# Learned estimates of DFT results (not simulated directly)

formula, symmetry, system, theory, remark, result
cadmium ferrite, "Fd-3m, no. 227", at 300 K, ML-r2SCAN+U, -, isotopically pure lattice thermal conductivity 9.7 W/(m K)
"amorphous germanium-tellurium-selenium-sulfur (61 at.% Ge, 9 at.% Te, 9 at.% Se and 21 at.% S)", -, -, ML-r2SCAN+rVV10, a learned potential made the glass, formation energy -0.02 eV/atom
AuSc/Al2O3 interface, -, -, ML-r2SCAN, a learned potential made the glass, unrelaxed work of separation 2.82 J/m²
TaZr2Sb2 (tantalum zirconium antimonide), "I4/mmm, no. 139", (103) surface plane, ML-PBEsol, -, work function 4.06 eV
copper, -, isolated Ga impurity, ML-r2SCAN, -, heat of solution from its element -0.45 eV
Zn3GaN3, P63/mmc, -, ML-r2SCAN, -, formation energy -0.11 eV/atom
Ag(001)/β-NaFeO2-structured LiGaO2(010) interface, -, -, ML-r2SCAN+rVV10 with HSE06 band edges, -, electron barrier 1.82 eV
Zr3Sc7P3O24, "P-1, no. 2", "migration of the Sc vacancy, ion charge: 3, path: the easiest", ML-r2SCAN on a learned potential's paths, -, migration barrier 2.33 eV
YZrFe10, Pmmm, (001) surface, an ML model of the study of adsorption in HSE06 (starting from r2SCAN's structures), -, adsorption energy of CO by HSE06 -2.34 eV
BiICl4, "C2/c, no. 15", (11-1) surface plane, ML-r2SCAN, -, surface energy 0.07 J/m2
SrScZrN3 (strontium scandium zirconium nitride), "Pmmn, no. 59", "vacancy on the Sc sublattice, in the growth that favours it most", ML-r2SCAN with HSE06 band edges, further charges may be stable, formation energy with Fermi level in mid gap 5.03 eV
NiV2TeO7, "F222, no. 22", (101) surface plane, ML-r2SCAN, -, ionization potential 5.98 eV
YRh5B2 (yttrium rhodium boride), "Immm, no. 71", (105) surface plane, ML-r2SCAN, -, work function 4.43 eV
"amorphous silicon-tellurium-sulfur (38 at.% Si, 47 at.% Te and 15 at.% S)", -, -, ML-r2SCAN+D3, a learned potential made the glass, formation energy -0.10 eV/atom
hexagonal InN(0001)A on rock-salt LiI(111), -, -, ML-r2SCAN+rVV10 with HSE06 band edges, -, valence offset (film less substrate) 0.41 eV
Ca2TaMg3, P63/mmc, (10-14) surface, ML-r2SCAN, -, work function 3.08 eV